Estimates from a network trained on simulations (not first-principles results):

ML-r2SCAN+rVV10 with HSE06 band edges predicts that a magnesium vacancy in MgZnTe2 [P3m1, #156] (in the growth that favours it most) (remark: further charges may be stable) has a defect formation energy E^f for a mid-gap Fermi level of 0.98 eV. ML-r2SCAN with HSE06 band edges predicts that sulfur on the chlorine site in SbCl3F2 [I-4, #82] (in the growth that favours it most) (remark: further charges may be stable) has a defect formation energy E^f for a mid-gap Fermi level of 1.74 eV.